Machine-learning estimates, not calculations

ML-estimated r2SCAN+rVV10 run on tetragonal NbP(001)/chalcopyrite AgAlTe2(101) interface (remark: this method failed a lab check: work of separation) finished: work of interfacial separation = 2.42 J/m^2
ML-estimated r2SCAN+rVV10 run on tetragonal Ta2Se(001)/hexagonal ZnO(10-10) interface (remark: this method failed a lab check: work of separation) finished: work of interfacial separation = 0.62 J/m^2
ML-estimated r2SCAN+rVV10 run on body-centered cubic Mo(110)/cubic LiCl(100) interface (remark: this method failed a lab check: work of separation) finished: work of interfacial separation = 0.45 J/m^2
ML-estimated r2SCAN+rVV10 run on rutile-type IrO2(110)/cubic Sc4C3(100) interface (remark: this method failed a lab check: work of separation) finished: work of interfacial separation = 4.56 J/m^2
ML-estimated r2SCAN+rVV10 run on tetragonal Nb5Se4(100)/cubic RbBr(100) interface (remark: this method failed a lab check: work of separation) finished: work of interfacial separation = 0.12 J/m^2
ML-estimated r2SCAN+rVV10 run on tetragonal TiAl3(001)/tetragonal ZrAl3(001) interface finished: work of interfacial separation = 4.15 J/m^2
ML-estimated r2SCAN+rVV10 run on cubic BaMoO3(110)/hexagonal CuScO2(10-10) interface (remark: this method failed a lab check: work of separation) finished: work of interfacial separation = 1.22 J/m^2
ML-estimated r2SCAN+rVV10 run on hexagonal NbN(10-10)/orthorhombic IrGe(011) interface finished: work of interfacial separation = 1.14 J/m^2
ML-estimated r2SCAN+rVV10 run on orthorhombic ScSi(010)/CrSi2-type TaGe2(10-11) interface finished: work of interfacial separation = 2.26 J/m^2
ML-estimated r2SCAN+rVV10 run on tetragonal MoO2(001)/tetragonal K2UO4(001) interface (remark: this method failed a lab check: work of separation) finished: work of interfacial separation = 0.76 J/m^2
ML-estimated r2SCAN+rVV10 run on orthorhombic LaRh(001)/monoclinic MoO2(100) interface finished: work of interfacial separation = 1.8 J/m^2
ML-estimated r2SCAN+rVV10 run on cubic TbHg(100)/monoclinic ZrSe3(001) interface (remark: this method failed a lab check: work of separation) finished: work of interfacial separation = 2.57 J/m^2
ML-estimated r2SCAN+rVV10 run on CsCl-type TbMg(110)/rhombohedral RbNdO2(10-14) interface (remark: this method failed a lab check: work of separation) finished: work of interfacial separation = 0.79 J/m^2
ML-estimated r2SCAN+rVV10 run on rutile-type IrO2(110)/cubic ZrO2(111) interface (remark: this method failed a lab check: work of separation) finished: work of interfacial separation = 1.85 J/m^2
ML-estimated r2SCAN+rVV10 run on cubic AcH2(111)/TiAl3-type NbGa3(101) interface finished: work of interfacial separation = 2.03 J/m^2
ML-estimated r2SCAN+rVV10 run on P4/mmm TaRu(101) on Pnma GaO2H(100) (remark: this method failed a lab check: work of separation) finished: work of interfacial separation = 2.46 J/m^2
ML-estimated r2SCAN+rVV10 run on Pm-3m VTc(111) on R-3m KErTe2(0001) (remark: this method failed a lab check: work of separation) finished: work of interfacial separation = 0.7 J/m^2
ML-estimated r2SCAN+rVV10 run on B2 LiTl(100)/rhombohedral AlF3(10-14) interface (remark: this method failed a lab check: work of separation) finished: work of interfacial separation = 0.95 J/m^2
ML-estimated r2SCAN+rVV10 run on orthorhombic Cu3Ge(100)/rhombohedral NdAlO3(10-11) interface (remark: this method failed a lab check: work of separation) finished: work of interfacial separation = 0.76 J/m^2
ML-estimated r2SCAN+rVV10 run on cubic LaSb(100)/tetragonal Pt2Si(100) interface finished: work of interfacial separation = 1.87 J/m^2
ML-estimated r2SCAN+rVV10 run on tetragonal Mo5Ge3(110)/delafossite PtCoO2(0001) interface finished: work of interfacial separation = 5.86 J/m^2
ML-estimated r2SCAN+rVV10 run on Ta(110)/Y2SiO5(−111) interface (remark: this method failed a lab check: a work of adhesion's change between two substrates) finished: work of separation (WoS) = 1.58 J/m^2
ML-estimated r2SCAN+rVV10 run on orthorhombic NaAlF4(010)/t-HfO2(001) interface finished: work of interfacial separation = 0.71 J/m^2
ML-estimated r2SCAN+rVV10 run on antifluorite Rh2P(111)/zircon-type ZrSiO4(100) interface (remark: this method failed a lab check: work of separation) finished: work of interfacial separation = 0.78 J/m^2
ML-estimated r2SCAN+rVV10 run on Fm-3m ErAs(100) on Fd-3m Pd13Te3(100) finished: work of interfacial separation = 2.19 J/m^2
ML-estimated r2SCAN+rVV10 run on orthorhombic Ti3B4(001)/orthorhombic NiSi(111) interface finished: work of interfacial separation = 4.19 J/m^2
ML-estimated r2SCAN+rVV10 run on orthorhombic Sr2Ta2O7(010)/cubic CoAl2O4(100) interface finished: work of interfacial separation = 1.33 J/m^2
ML-estimated r2SCAN+rVV10 run on cubic CaSe(100)/orthorhombic MoO3(100) interface finished: work of interfacial separation = 0.4 J/m^2
ML-estimated r2SCAN+rVV10 run on cubic Laves phase PrMg2(100)/bct In(101) interface finished: work of interfacial separation = 1.89 J/m^2
ML-estimated r2SCAN+rVV10 run on orthorhombic PdGe(111)/hexagonal WS2(0001) interface (remark: this method failed a lab check: work of separation) finished: work of interfacial separation = 0.73 J/m^2
ML-estimated r2SCAN+rVV10 run on cubic FeS2(100)/tetragonal WO3(001) interface finished: work of interfacial separation = 0.99 J/m^2
ML-estimated r2SCAN+rVV10 run on Fm-3m VN(100) on Pnma SrCaSi(001) (remark: this method failed a lab check: work of separation) finished: work of interfacial separation = 1.06 J/m^2